Estimates, from a fitted model

Columns: ML-estimated energy gap [eV]; ML-estimated enthalpy of formation [eV atom⁻¹]; ML-estimated Debye temperature [kelvins]
La3MnSbTe7 = 0.62, -1.2, 184
P2_1/c Sb0.2AsBi0.8O4 = 3.4, -1.4, 315
Sr3Ge0.7Si0.3Sb2Se8 = 1.2, -1.1, 195
La3Si2BrO8 = 6.0, -3.5, 402
CrAs4Se8 = 1.0, -0.25, 189
Ta2Pd0.95Rh0.05S6 = 0.80, -0.9, 239
ZnGa2GeN4 = 3.1, -0.57, 613
BaTiS2.85Te0.15 = 0.27, -1.9, 276